Surrogate-model predictions

Formula & Functional & Remark & W$_{sep}$ [J/m^2] \\
\hline
bcc W(110)/orthorhombic CoAsS(010) interface & surrogate r²SCAN+rVV10 & this method failed a lab check: work of separation & 2.93 \\
Im-3m Cs(110) on Pnma ZrPtGe(101) & surrogate r²SCAN+rVV10 & - & 1.04 \\
hexagonal Re(10-10)/oP$_{10}$-CrB$_{4}$(100) interface & surrogate r²SCAN+rVV10 & - & 5.61 \\
Sr(111) on ThO2(111) (fluorite structure) & surrogate r²SCAN+rVV10 & this method failed a lab check: a work of adhesion's change between two substrates & 0.6 \\
cubic YPt$_{3}$(110)/orthorhombic BaAg$_{2}$(011) interface & surrogate r²SCAN+rVV10 & - & 2.7 \\
orthorhombic Nb$_{3}$B$_{4}$(101)/cubic SrTe(100) interface & surrogate r²SCAN+rVV10 & this method failed a lab check: work of separation & 1.23 \\
I-42d CuInTe2(110) on P6222 CrSi2(10-10) & surrogate r²SCAN+rVV10 & - & 1.75 \\
tetragonal zirconia-type ZrO$_{2}$(101)/Pt(111) interface & surrogate r²SCAN+rVV10 & this method failed a lab check: a work of adhesion's change between two substrates & 1.29 \\